- yttrium bromide (space group R-3, No. 148): ML-r2SCAN+rVV10 (remark: without LO-TO splitting) highest optical phonon frequency at Γ 220 cm⁻¹
- HfPr (space group C2/m, No. 12): ML-r2SCAN B_0 47.7 GPa
- interface of β-Ga₁.₅Al₀.₅O₃ with β-Al₀.₅In₀.₂₅Ga₁.₂₅O₃, coherently strained to (001)-oriented β-Al₀.₂₅In₀.₂₅Ga₁.₅O₃: an ML model of a dielectric-dependent hybrid with spin–orbit coupling (remark: this method failed a lab check) conduction-band offset (second layer minus the first layer) -0.15 eV
- ScIrSr₃ (space group P3₁21, No. 152): ML-r2SCAN predicted band gap E_g 0.00 eV
- copper manganese arsenide (space group P4/nmm, No. 129), (101) facet: ML-BEEF-vdW, on RPBE's structures CH₃ adsorption energy (BEEF-vdW) 0.86 eV
- Re(0001)/ZnWO₄(010) (wolframite type) interface: ML-r2SCAN+rVV10 with HSE06 band edges φ_Bn 0.51 eV
- La2Mg2Cu3Zn12 (space group R-3m), (10-11) surface: ML-r2SCAN electron work function 3.66 eV
- TbAl₄Sb₃Pd₁₃Pt (space group P1, No. 1): ML-r2SCAN formation energy -0.70 eV/atom
- amorphous 82ZnO-18HfO₂ (mol%): ML-r2SCAN+rVV10 (remark: a learned potential made the glass) dens. 6.50 g/cm^3
- Mg2Zn3Cu3Sn3Pd3 (space group Pc): ML-r2SCAN plasma energy ħω_p 5.55 eV
- CeC₂N₄ (space group P2₁2₁2₁, No. 19): ML-r2SCAN ε_∞ (r2SCAN) 5.86
- a-Ti₀.₆P₀.₄O₂.₂/Ge interface: ML-r2SCAN with hybrid band edges (remark: a learned potential made the glass; this method failed a lab check) conduction band discontinuity (barrier for electrons) 1.62 eV
- CoInTi₂Y (space group Cmmm, No. 65), (021) facet: ML-r2SCAN surface energy σ 1.56 J/m2
- Rh₂Sb/Ge(110): ML-r2SCAN with HSE06 band edges (remark: this method failed a lab check) φ_Bn 0.62 eV
- interface of Ca₀.₅Sr₀.₅TiO₃ with Ca₀.₅Pb₀.₅Sn₀.₂₅Ti₀.₇₅O₃, coherently strained to (001)-oriented Ba₀.₅Pb₀.₅TiO₃: an ML model of a dielectric-dependent hybrid with spin–orbit coupling (remark: this method failed a lab check) valence-band offset (first layer minus the second layer) -0.97 eV
- film of ZrNi₃(0001) [P6₃/mmc] on Bi₂Te₃(0001) [R-3m]: ML-r2SCAN+rVV10 with HSE06 band edges (remark: this method failed a lab check) φ_Bn -0.71 eV
- amorphous 69.8SnO₂-11Ga₂O₃-14ZnO-5.2P₂O₅ (mol%): ML-r2SCAN+rVV10 (remark: a learned potential made the glass) formation energy per atom (E_form) -1.85 eV/atom
- B6O (space group R-3m), F on O's site: ML-r2SCAN with HSE06 band edges (remark: further charges may be stable) (0/−) thermodynamic transition level above the valence band edge 2.71 eV
- Zn₄AuCu₃ (space group P4/mmm, No. 123): ML-r2SCAN G-modulus 33.9 GPa
- MgHfN2 (space group R-3m): ML-r2SCAN m_h 0.75 mₑ
- K₃MgCO₇P (space group Pmmn, No. 59): ML-r2SCANh predicted band gap E_g 6.19 eV
- amorphous 42.1Ga₂O₃-41.3HfO₂-16.7Ta₂O₅ (mol%): ML-r2SCAN with HSE06's shift (remark: a learned potential made the glass; this method failed a lab check) predicted Tauc bandgap E_g 4.83 eV
- amorphous 77.3MgO-22.7Ga₂O₃ (mol%): ML-r2SCAN+rVV10 (remark: a learned potential made the glass) modulus of elasticity 118 GPa
- MgBe2S3 (space group Cc), F on S's site: ML-HSE06 (remark: further charges may be stable) (+/0) thermodynamic transition level above the valence band edge 3.54 eV
- Rh₆Mg₅Si (space group Cmmm, No. 65): ML-r2SCAN plasma energy ħω_p 5.68 eV
- ordered In₀.₅Ga₀.₅N (space group I-42d, No. 122), Co-for-In substitution (Co_In): ML-HSE06 (remark: further charges may be stable) (0/−) thermodynamic transition level above the valence band edge 1.17 eV
- a-SiO₂/a-HfO₂ interface with Tb–B oxide interlayer (cation ratio 75:25): ML-r2SCAN (remark: a learned potential made the glass; this method failed a lab check; the HfO2 is largely crystalline) shift in threshold voltage -0.330 V
- Ga₁₂ZnTb₄ (space group Pnna, No. 52): ML-r2SCAN G-modulus 48.3 GPa
- ErZn₁₂/ZnO(000-1): ML-r2SCAN with HSE06 band edges (remark: this method failed a lab check; 4f levels left out) φ_Bn 0.07 eV
- ScSb3Se6 (space group R-3m), Se migration by the vacancy mechanism, charge: -2, path: the easiest: ML-r2SCAN+rVV10 on a learned potential's paths E_mig 1.09 eV
- CoLa₃O₆ (space group R-3, No. 148): ML-r2SCAN+rVV10, without spin-orbit coupling, averaged at 300 K, over all directions ⟨m_h*⟩ 10.4 mₑ
- Ag₂NiMg₆ (space group P-62m, No. 189), neutral vacant Ag site (Va_Ag), Ag-rich: ML-r2SCAN ΔE_f 0.72 eV